Approximate values: calculated results with some random noise added.

The approximate r2SCAN vacancy formation energy for Zr migration by the vacancy mechanism in Ag (Fm-3m, fcc, on Ag's site, paired with a vacancy of Ag) is 0.91 eV.
The vacancy formation energy for Co migration by the vacancy mechanism in Rh (Fm-3m, fcc, on Rh's site, paired with a vacancy of Rh), according to approximate r2SCAN, is about 1.6 eV.
The value we adopt for the approximate r2SCAN vacancy formation energy of Cr migration by the vacancy mechanism in Ti (P63/mmc, hcp, on Ti's site, paired with a vacancy of Ti) is 2.1 eV.
Our approximate r2SCAN estimate of the vacancy formation energy for vacancy-assisted diffusion of substitutional Si on Al sites in Al is about 0.85 eV.
In the approximate r2SCAN description of vacancy-assisted diffusion of substitutional Si on Au sites in Au, the vacancy formation energy is 0.6 eV.
The approximate r2SCAN value of the vacancy formation energy for Ta migration by the vacancy mechanism in Mo (Im-3m, bcc, on Mo's site, paired with a vacancy of Mo) is 2.85 eV.
For a system consisting of vacancy-assisted diffusion of substitutional Cu on Pt sites in Pt, the approximate r2SCAN vacancy formation energy is 0.7 eV.
For vacancy-assisted diffusion of substitutional Si on Cu sites in Cu, the vacancy formation energy at the approximate r2SCAN level of theory is about 1.2 eV.
Estimated vacancy formation energy for vacancy-assisted diffusion of substitutional Cr on Nb sites in Nb (approximate r2SCAN): 2.6 eV.
The value we adopt for the approximate r2SCAN vacancy formation energy of Cu migration by the vacancy mechanism in Au (Fm-3m, fcc, on Au's site, paired with a vacancy of Au) is about 0.35 eV.
In this work, the vacancy formation energy for vacancy-assisted diffusion of substitutional Zn on Cu sites in Cu at the approximate r2SCAN level is about 1.13 eV.
According to approximate r2SCAN, the vacancy formation energy for vacancy-assisted diffusion of substitutional W on Mo sites in Mo equals about 3.2 eV.
